Surrogate-model predictions

At the surrogate r2SCAN+rVV10 level, a fcc Pt (110)/orthorhombic AlInN2 (010) [wurtzite (10-10)] stack (remark: this method failed a lab check: work of separation) shows a work of separation of 2.78 J m-2.

According to surrogate r2SCAN+rVV10, an orthorhombic ZrPtGe (100)/tetragonal TmOI (001) stack (remark: this method failed a lab check: work of separation) has a work of separation of 1.15 J m-2.

At the surrogate r2SCAN+rVV10 level, a hexagonal MnAs (10-10)/L21 Co2FeAl (100) stack shows a work of separation of 2.85 J m-2.

At the surrogate r2SCAN+rVV10 level, Pm-3m FeNi3(111) on P4/mbm Nb3B2(110) shows a work of separation of 4.59 J m-2.

According to surrogate r2SCAN+rVV10, a tetragonal Sn (101)/body-centered tetragonal In (110) stack has a work of separation of 0.99 J m-2.

According to surrogate r2SCAN+rVV10, a pyrite-type PdAs2 (100)/orthorhombic ZrGe2 (010) stack has a work of separation of 2.34 J m-2.

According to surrogate r2SCAN+rVV10, a δ-Ni2Si (101)/Mn5Si3-type Y5Si3 (0001) stack has a work of separation of 3.1 J m-2.

At the surrogate r2SCAN+rVV10 level, a hexagonal Ho (0001)/hexagonal FeSn (0001) stack shows a work of separation of 3.22 J m-2.

At the surrogate r2SCAN+rVV10 level, Pd(001) on YSi(111) (CrB structure) (remark: this method has passed no lab check, and failed one on pairs that react) shows a work of separation of 3.93 J m-2.

At the surrogate r2SCAN+rVV10 level, a cubic TiC (100)/cubic GaP (110) stack (remark: this method failed a lab check: work of separation) shows a work of separation of 1.02 J m-2.

At the surrogate r2SCAN+rVV10 level, a cubic CsH (100)/cubic RbF (100) stack shows a work of separation of 0.16 J m-2.

According to surrogate r2SCAN+rVV10, CuZn (110) on tetragonal zirconia-structured ZrO2 (001) (remark: this method failed a lab check: a work of adhesion's change between two substrates) has a work of separation of 0.67 J m-2.